A fitted model's guesses for known or invented materials (not first-principles results)

We ran ML-r2SCAN on the (010) facet of monoclinic Au2IrO3 [P2, monoclinic] and found that its γ_surf is 0.88 J/m².
We ran ML-r2SCAN on the (11-20) facet of hexagonal In3Hf6N4 [P-6m2, hexagonal] and found that its γ_surf is 1.70 J/m².